Formula; Space group; Case; Method; Remark; Result
TlSbSeS; P-1; -; ML-r2SCAN+rVV10; -; predicted energy band gap 1.00 eV
bismuth sulphide (Bi2S3); R-3m; sulfur vacancy migration, ion charge: -2, path: the easiest; ML-HSE06 on a learned potential's paths; -; E_m 0.99 eV
monolayer ZrSe3 on Ti3C2Cl2; -; -; ML-r2SCAN+rVV10 with HSE06 band edges; this method failed a lab check; φ_Bn 0.40 eV
a-Si0.39B0.32Y0.29O1.695; -; -; ML-r2SCAN+rVV10; a learned potential made the glass; gravimetric density 3.22 g/cc